# Surrogate-model predictions for known or invented materials (not first-principles results)

[ML-r2SCAN meta-GGA] Hf4MoN4 (space group I4/m): formation energy with spin-orbit coupling = -1.6 eV/atom